Rough figures, taken from calculations and perturbed at random

At the approximate HSE06 level, O on N's site next to a vacancy of Si in Si2N2O in Cmc21 (remark: O_N–v_Si can rearrange into a lower defect; v_Si can rearrange into a lower defect) shows an association energy for (O<sub>N</sub>–V<sub>Si</sub>)<sup>+</sup> from O<sub>N</sub><sup>+</sup> + V<sub>Si</sub><sup>0</sup> (> 0 is attractive) of 1.9 eV.
At the approximate HSE06 level, a Li-on-Al substitution neighboring a B-on-Al substitution (LiAl–BAl) in wurtzite AlN shows an association energy for neutral pair from neutral constituents (> 0 is attractive) of 0.71 eV.
According to approximate HSE06, an interstitial F atom neighboring a C-on-N substitution (F<sub>i</sub>–C<sub>N</sub>) in wurtzite GaN in No. 186 (remark: C_N–F_i(+1) can rearrange into a lower defect; the host may rearrange around C_N–F_i(+1); C_N–F_i can rearrange into a lower defect; the host may rearrange around C_N(+3); F_i can rearrange into a lower defect) has an association energy for Fermi level at the valence band maximum (> 0 is attractive) of 1.75 eV.
According to approximate HSE06, Si on Hf's site next to Ti on Hf's site in HfSiO4 in I41/amd (remark: Si_Hf–Ti_Hf(-4) may not be converged) has an association energy for Fermi level at the conduction band minimum (> 0 is attractive) of -0.61 eV.
According to approximate HSE06, a Si-on-Zr substitution neighboring a Hf-on-Zr substitution (SiZr–HfZr) in monoclinic ZrO<sub>2</sub> has an association energy for Fermi level in the middle of the gap (> 0 is attractive) of 0.44 eV.
At the approximate HSE06 level, Ca on Al's site next to La on Al's site in alpha-Al2O3 in R-3c shows an association energy for (Ca<sub>Al</sub>–La<sub>Al</sub>)<sup>-</sup> from Ca<sub>Al</sub><sup>-</sup> + La<sub>Al</sub><sup>0</sup> (> 0 is attractive) of 0.09 eV.
At the approximate HSE06 level, a vacancy on the O sublattice neighboring a F-on-O substitution (VO–FO) in monoclinic HfO<sub>2</sub> shows an association energy for Fermi level in the middle of the gap (> 0 is attractive) of -0.52 eV.
At the approximate HSE06 level, a vacancy on the O sublattice neighboring a S-on-O substitution (VO–SO) in alpha-quartz SiO<sub>2</sub> shows an association energy for neutral pair from neutral constituents (> 0 is attractive) of 0.53 eV.
According to approximate HSE06, a vacancy on the Zn sublattice neighboring a vacancy on the Zn sublattice (VZn–VZn) in zinc-blende ZnS (remark: v_Zn–v_Zn(0) can rearrange into a lower defect; v_Zn–v_Zn can rearrange into a lower defect) has an association energy for neutral pair from neutral constituents (> 0 is attractive) of 0.93 eV.
According to approximate HSE06, Sb at a substitutional site neighboring B at a substitutional site (SbSi–BSi) in diamond cubic Si has an association energy for neutral pair from neutral constituents (> 0 is attractive) of 1.59 eV.
At the approximate HSE06 level, Al on Ga's site next to S on O's site in beta-Ga2O3 in C2/m shows an association energy for neutral pair from neutral constituents (> 0 is attractive) of -0.47 eV.
At the approximate HSE06 level, Al on Hf's site next to Y on Hf's site in HfZrO4 in Pc (an ordered alloy) (remark: the host may rearrange around Al_Hf–Y_Hf(0)) shows an association energy for (Al<sub>Hf</sub>–Y<sub>Hf</sub>)<sup>0</sup> from Al<sub>Hf</sub><sup>0</sup> + Y<sub>Hf</sub><sup>0</sup> (> 0 is attractive) of 1.61 eV.
According to approximate HSE06, a vacancy on the Ca sublattice neighboring a vacancy on the Ca sublattice (VCa–VCa) in cubic CaF<sub>2</sub> (remark: the host may rearrange around v_Ca–v_Ca(0); the host may rearrange around v_Ca(0)) has an association energy for neutral pair from neutral constituents (> 0 is attractive) of 1.32 eV.
According to approximate HSE06, a Ga-on-Si substitution neighboring an As-on-Si substitution (GaSi–AsSi) in 4H-SiC has an association energy for (As<sub>Si</sub>–Ga<sub>Si</sub>)<sup>0</sup> from As<sub>Si</sub><sup>+</sup> + Ga<sub>Si</sub><sup>-</sup> (> 0 is attractive) of 0.32 eV.
At the approximate HSE06 level, a single vacancy neighboring S at a substitutional site (VGe–SGe) in diamond-cubic Ge in No. 227 shows an association energy for (S<sub>Ge</sub>–V<sub>Ge</sub>)<sup>2-</sup> from S<sub>Ge</sub><sup>0</sup> + V<sub>Ge</sub><sup>2-</sup> (> 0 is attractive) of 2.27 eV.
According to approximate HSE06, Zr on Y's site next to interstitial O in cubic Y2O3 in Ia-3 has an association energy for (Zr<sub>Y</sub>–O<sub>i</sub>)<sup>-</sup> from Zr<sub>Y</sub><sup>+</sup> + O<sub>i</sub><sup>2-</sup> (> 0 is attractive) of 0.67 eV.